ML-r2SCAN+rVV10 gives the rhombohedral RbLaO2(10-14)/ε-ZnO2H2(101) interface, lattice match 2 (remark: this method failed a lab check) a work of separation of 1.0 J/m².
ML-r2SCAN+rVV10 gives the trigonal BaMg2As2(0001)/tetragonal W2B(001) interface (remark: this method failed a lab check) a work of separation of 2.3 J/m².
ML-r2SCAN+rVV10 predicts that the fcc Rh(110)/antifluorite Ir2P(110) interface (remark: this method failed a lab check) has a work of separation of 4.8 J/m².
ML-r2SCAN+rVV10 gives the fcc Al(100)/fcc Pd(100) interface (remark: this method failed a lab check) a work of separation of 5.4 J/m².
ML-r2SCAN+rVV10 gives Fd-3m TiW(100) [bcc (100)] on Fm-3m KCl(100) (remark: this method failed a lab check) a work of separation of 0.5 J/m².
ML-r2SCAN+rVV10 predicts that the monoclinic Ta2Se3(10-1)/tetragonal TiAl3(101) interface (remark: this method failed a lab check) has a work of separation of 1.3 J/m².
ML-r2SCAN+rVV10 predicts that the rhombohedral ZnPdF6(01-12)/monoclinic ScNbO4(010) interface (remark: this method failed a lab check) has a work of separation of 0.7 J/m².
ML-r2SCAN+rVV10 predicts that the orthorhombic CsO(011)/orthorhombic CaTiO3(010) interface (remark: this method failed a lab check) has a work of separation of 0.4 J/m².
ML-r2SCAN+rVV10 gives Pm-3m ZrRu(100) on Fd-3m C(100) (remark: this method failed a lab check) a work of separation of 5.2 J/m².
ML-r2SCAN+rVV10 predicts that Pm-3m SrTiO3(100) on Pa-3 PdSb2(100), fit 2 (remark: this method failed a lab check) has a work of separation of 0.5 J/m².
ML-r2SCAN+rVV10 predicts that the tetragonal ZrH2(112)/β-Ta2N(11-2-1) interface (remark: this method failed a lab check) has a work of separation of 3.2 J/m².
ML-r2SCAN+rVV10 predicts that the α2-Ti3Al(0001)/hexagonal AgCoO2(0001) interface (remark: this method failed a lab check) has a work of separation of 3.1 J/m².
ML-r2SCAN+rVV10 predicts that the tetragonal FeF2(101)/bcc W(110) interface (remark: this method failed a lab check) has a work of separation of 2.2 J/m².
ML-r2SCAN+rVV10 predicts that the orthorhombic NiSi(001)/hexagonal SrIn2P2(0001) interface (remark: this method failed a lab check) has a work of separation of 2.1 J/m².
ML-r2SCAN+rVV10 predicts that the cubic LaRu2(111)/orthorhombic ScAlN2(110) [wurtzite (10-10)] interface (remark: this method failed a lab check) has a work of separation of 2.2 J/m².
ML-r2SCAN+rVV10 predicts that the hexagonal Na3Sb(10-11)/monoclinic Ir4Si5(001) interface (remark: this method failed a lab check) has a work of separation of 1.4 J/m².
ML-r2SCAN+rVV10 gives P63mc InN(0001)A on Fm-3m CaO(100), fit 2 (remark: this method failed a lab check) a work of separation of 1.3 J/m².
ML-r2SCAN+rVV10 gives Pm-3m VIr3(111) on Fm-3m NaBr(110) (remark: this method failed a lab check) a work of separation of 0.7 J/m².
ML-r2SCAN+rVV10 predicts that the cubic Ba3SnO(110)/cubic TaN(100) interface, lattice match 2 (remark: this method failed a lab check) has a work of separation of 0.7 J/m².
ML-r2SCAN+rVV10 gives the hexagonal Li3As(0001)/fluorite ThO2(111) interface (remark: this method failed a lab check) a work of separation of 0.7 J/m².
ML-r2SCAN+rVV10 predicts that Pnma Ir2Si(010) on F-43m GaSb(100) (remark: this method failed a lab check) has a work of separation of 2.6 J/m².
ML-r2SCAN+rVV10 predicts that the hexagonal NbAu2(11-20)/rhombohedral KLaO2(10-14) interface (remark: this method failed a lab check) has a work of separation of 1.4 J/m².
ML-r2SCAN+rVV10 gives the hcp Os(0001)/cubic MgSe(100) interface (remark: this method failed a lab check) a work of separation of 1.5 J/m².
ML-r2SCAN+rVV10 predicts that P63/mmc Ti2GaN(0001) on Pbcn Mo2C(010) (remark: this method failed a lab check) has a work of separation of 5.4 J/m².
ML-r2SCAN+rVV10 predicts that the cubic CuCl(100)/orthorhombic TlF(100) interface (remark: this method failed a lab check) has a work of separation of 0.3 J/m².
ML-r2SCAN+rVV10 gives the cubic RbCaF3(110)/orthorhombic BaI2(100) interface (remark: this method failed a lab check) a work of separation of 0.6 J/m².
ML-r2SCAN+rVV10 gives I4mm BaSrTi2O6(100) [perovskite (110)] on P-3m1 Ag2BaS2(0001) (remark: this method failed a lab check) a work of separation of 0.7 J/m².
ML-r2SCAN+rVV10 predicts that Cmc21 Sr2Nb2O7(010) on R-3m KPrO2(0001) (remark: this method failed a lab check) has a work of separation of 0.5 J/m².
ML-r2SCAN+rVV10 predicts that Cmce Bi2TeO6(010) on P21/c Mg3P2O8(011) (remark: this method failed a lab check) has a work of separation of 1.0 J/m².
ML-r2SCAN+rVV10 predicts that I-42d ZnSnP2(110) on P63mc InN(0001)A (remark: this method failed a lab check) has a work of separation of 1.7 J/m².
ML-r2SCAN+rVV10 gives P-6m2 NbN(10-11) on P213 CoSi(100) (remark: this method failed a lab check) a work of separation of 4.1 J/m².
ML-r2SCAN+rVV10 predicts that the rhombohedral NaTmS2(0001)/cubic RbAu(110) interface (remark: this method failed a lab check) has a work of separation of 0.6 J/m².